Values estimated by a neural network:

compound & space group & method & effective mass of electrons [mₑ] \\
\hline
barium aluminum selenide BaAl₂Se₄ & Cccm, No. 66 & ML-r2SCAN+rVV10 & 0.52 \\
silver titanium sulfide Ag₂TiS₃ & C2/m, No. 12 & ML-DFT-r2SCAN & 1.65 \\
cerium plutonium oxide Ce₄PuO₁₀ & I4/mmm, No. 139 & ML-DFT-r2SCAN & 14.5 \\
Ba13Sn6As4Se13 & Pm & ML-r2SCAN+rVV10 & 0.44 \\